Surrogate-model predictions

Formula, Theory, Remark, Work of separation [J/m²]
Cmcm YGe3(010) on Fm-3m CeO2(111), ML-estimated r2SCAN+rVV10, this method failed a lab check: work of separation, 2.27
Nb3B2(111) (P4/mbm) on top of PtGe(101) (Pnma), ML-estimated r2SCAN+rVV10, -, 3.81
Fe2B(101) (I4/mcm) on top of AgAlS2(101) (I-42d), ML-estimated r2SCAN+rVV10, this method failed a lab check: work of separation, 1.48
NbAu2(10-10) (P6/mmm) on top of CaGa2As2(10-14) (R-3m), ML-estimated r2SCAN+rVV10, this method failed a lab check: work of separation, 2.52
Sr2NI(10-14) (R-3m) on top of BaBiO3(111) (C2/m), ML-estimated r2SCAN+rVV10, -, 1.15
NdPt2(110) (Fd-3m) on top of YbPd(110) (Pm-3m), ML-estimated r2SCAN+rVV10, -, 2.64
ZrRh3(110) (Pm-3m) on top of LaCuOS(001) (P4/nmm), ML-estimated r2SCAN+rVV10, this method failed a lab check: work of separation, 2.77
WSi2(110) (I4/mmm) on top of NaMgF3(010) (Pnma), ML-estimated r2SCAN+rVV10, this method failed a lab check: work of separation, 0.67